These calculated values have been blurred a little, so none is exact

crystal	space group	case	method	remark	result
α-Al2O3	-	substitutional Zr on the Al sublattice	approximate HSE06	-	energy of the 0/-1 transition above the valence band top 7.19 eV
wurtzite GaN	P63mc	Li-on-Ga substitution in the first coordination shell of C occupying one N site	approximate HSE06	C_N–Li_Ga(+3) can rearrange into a lower defect; C_N–Li_Ga can rearrange into a lower defect	thermodynamic +3/+1 level above the valence band 1.72 eV
Hf0.5Zr0.5O2 in hafnia's polar orthorhombic form, with Hf and Zr in alternate (001) planes	-	Ga_Hf substitution	approximate HSE06	the host may rearrange around Ga_Hf(+1)	ε(+1/0) above the valence band maximum 0.74 eV
HfO2	Pca21	magnesium at a hafnium site next to titanium on the hafnium site	approximate HSE06	the host may rearrange around Mg_Hf–Ti_Hf(+1); a lower state of Mg_Hf–Ti_Hf(+1) may be missing; the host may rearrange around Mg_Hf–Ti_Hf(0)	+1/0 ionization level above the VBM 0.94 eV
bixbyite In2O3	-	substitutional Mo on the In site as a nearest neighbour of a single Ga atom replacing In	approximate HSE06	-	ε(+2/+1) above the valence band maximum 2.23 eV
β-Ga2O3	-	Zn on Ga's site next to Zn on Ga's site	approximate HSE06	the host may rearrange around Zn_Ga–Zn_Ga(+1)	thermodynamic charge transition level (+1/0) from the valence band 1.22 eV
monoclinic ZrO2	-	F interstitial with the Ge_Zr substitutional defect as its nearest neighbour	approximate HSE06	Ge_Zr–F_i can rearrange into a lower defect	transition level above valence band (0/-1) 1.55 eV